Surrogate-model predictions

Fm$\bar{3}$m ScS(100) on P$\bar{3}$m1 CaCd$_{2}$As$_{2}$(0001)
functional: surrogate r2SCAN+rVV10
remark: this method failed a lab check: work of separation
work of separation: 0.8 J/m²